Estimates, from a fitted model

# ML-estimated direct gap [electron volts]
La0.3Bi1.7S3: 1.34
K3Nb2SbSe11: 1.69
B2K8RuS9: 1.79
Co4SiC4 (P63mc): 0.77
Sm3NbO7: 4.13
AgI0.8Br0.2: 2.44
BaErRbSe3: 3.19
Li3Mg3N4Nd: 3.24
K2Hg3Ge2O6S2: 3.03
Cd0.142Mg2.698O4: 5.25
Rb2ScNaCl6: 5.66
Fe0.744Ni0.186O: 1.98
Fe1.03V0.97O3: 1.33
Ga3MgSi3: 0.99
InSe4Ta: 1.04
Ba2NdO4: 4.25